Surrogate-model predictions

Formula	Method	Remark	Result
Nb$_5$Ge$_3$ (101)/Pt$_2$Ge (11$\bar{2}$1) interface	ML-estimated r2SCAN+rVV10	-	work per unit area to separate the interface into two free surfaces 3.8 J m⁻²
dysprosium (10$\bar{1}$1)/titanium silicon carbide (0001) interface	ML-estimated r2SCAN+rVV10	-	work per unit area to separate the interface into two free surfaces 3.7 J m⁻²
MgCu$_2$ (110)/YPt$_3$ (110) interface	ML-estimated r2SCAN+rVV10	-	work per unit area to separate the interface into two free surfaces 4.3 J m⁻²
thallium (0001) on W-terminated tungsten carbide (0001) (tungsten carbide structure)	ML-estimated r2SCAN+rVV10	this method has passed no lab check, and failed one on pairs that react	reversible work per unit area to separate the interface into two free surfaces 2.2 J m⁻²
strontium (111) on diniobium carbide (01$\bar{1}$2) (anti-CdI2 structure)	ML-estimated r2SCAN+rVV10	this method has passed no lab check, and failed one on pairs that react	reversible work per unit area to separate the interface into two free surfaces 1.8 J m⁻²
PdGa (110)/yttrium diboride (10$\bar{1}$1) interface	ML-estimated r2SCAN+rVV10	-	work per unit area to separate the interface into two free surfaces 2.8 J m⁻²
LaCu$_2$ (10$\bar{1}$1)/lutetium (10$\bar{1}$0) interface	ML-estimated r2SCAN+rVV10	-	work per unit area to separate the interface into two free surfaces 2.5 J m⁻²
tetragonal yttrium disilicide (001)/Co$_2$MnAl (100) interface	ML-estimated r2SCAN+rVV10	-	work per unit area to separate the interface into two free surfaces 4.5 J m⁻²
PrCd (100)/nickel (100) interface	ML-estimated r2SCAN+rVV10	-	work per unit area to separate the interface into two free surfaces 3.6 J m⁻²
molybdenum (110)/Sc$_5$Si$_3$ (0001) interface	ML-estimated r2SCAN+rVV10	-	work per unit area to separate the interface into two free surfaces 3.9 J m⁻²
silver (110)/Ti$_3$AlC (111) interface	ML-estimated r2SCAN+rVV10	-	work per unit area to separate the interface into two free surfaces 2.7 J m⁻²
indium (101) on pentamolybdenum trisilicide (101) (W5Si3 structure)	ML-estimated r2SCAN+rVV10	this method has passed no lab check, and failed one on pairs that react	reversible work per unit area to separate the interface into two free surfaces 2.3 J m⁻²
triiron silicide (111)/magnesium iodide (0001) interface	ML-estimated r2SCAN+rVV10	this method failed a lab check: work of separation	work per unit area to separate the interface into two free surfaces 0.3 J m⁻²
Co$_2$MnAl (100)/cobalt chromite (100) interface	ML-estimated r2SCAN+rVV10	this method failed a lab check: work of separation	work per unit area to separate the interface into two free surfaces 3.1 J m⁻²
ruthenium diboride (110)/praseodymium aluminate (01$\bar{1}$2) interface	ML-estimated r2SCAN+rVV10	this method failed a lab check: work of separation	work per unit area to separate the interface into two free surfaces 1.5 J m⁻²
copper (110)/TiIr$_3$ (100) interface	ML-estimated r2SCAN+rVV10	-	work per unit area to separate the interface into two free surfaces 3.9 J m⁻²
bismuth oxychloride (001)/sodium chloride (100) interface	ML-estimated r2SCAN+rVV10	-	work per unit area to separate the interface into two free surfaces 0.4 J m⁻²
Im-3m Mo(111) on Cmcm YSi(010)	ML-estimated r2SCAN+rVV10	-	work per unit area to separate the interface into two free surfaces 3.2 J m⁻²
molybdenum diphosphide (010)/technetium (10$\bar{1}$1) interface	ML-estimated r2SCAN+rVV10	-	work per unit area to separate the interface into two free surfaces 4.1 J m⁻²
Pm-3m ScPt(111) on Fm-3m Al(110)	ML-estimated r2SCAN+rVV10	-	work per unit area to separate the interface into two free surfaces 3.4 J m⁻²
Pt$_3$Sn (111) on titanium disilicide (111) (C49 structure)	ML-estimated r2SCAN+rVV10	this method has passed no lab check, and failed one on pairs that react	reversible work per unit area to separate the interface into two free surfaces 3 J m⁻²
nickel monosilicide (001)/lithium antimonide (100) interface	ML-estimated r2SCAN+rVV10	this method failed a lab check: work of separation	work per unit area to separate the interface into two free surfaces 1.7 J m⁻²
Pm-3m LuPd(110) on Imma Ca3GeO(121)	ML-estimated r2SCAN+rVV10	this method failed a lab check: work of separation	work per unit area to separate the interface into two free surfaces 1.2 J m⁻²
Fm-3m Pt(100) on P-3m1 AgScSe2(10-12)	ML-estimated r2SCAN+rVV10	this method failed a lab check: work of separation	work per unit area to separate the interface into two free surfaces 2.1 J m⁻²